gadolinium bismuth telluride (GdBiTe3) (space group R-3m), (0001) surface / ML-r2SCAN+rVV10 / IP: 5.80 eV
Sc3ZnGa (space group Pm-3m) / ML-r²SCAN / estimated bandgap: 0.00 eV
C22H42N4CoO6 (space group P-1) / ML-r2SCAN+rVV10 / m_e*: 28 m₀
K2TeS2(530) surface (space group Cmc21) / ML-r2SCAN+rVV10 / IP: 4.05 eV
Co3(SO4)4·2H2O (space group P21/c) / ML-HSE / estimated bandgap: 4.58 eV
Y3Pt2Zn9 (space group Immm), (001) surface / ML-r²SCAN / E_vac − E_F: 3.48 eV
La5Zn3P3O5Br2 (space group P61) / ML-r2SCAN, over all directions / m_e*: 1.00 m₀
molybdenum nitride (Mo5N4) (space group R-3m), (0001) surface / ML-r²SCAN / E_vac − E_F: 5.82 eV
Cd2In7SbS10 (space group P3c1) / ML-r2SCAN and r2SCAN+rVV10 / ε_inf: 6.96
SnSb2I2(0001) surface (space group P-3m1), from the bulk band edges / ML-r2SCAN+rVV10 / IP: 4.89 eV
barium magnesium cadmium antimonide (BaMgCdSb2) (space group Pnma) / ML-r²SCAN / bulk modulus: 38.0 GPa
TiAl/6H-SiC(0001) interface / ML-r²SCAN / interfacial energy σ: 0.76 J/m^2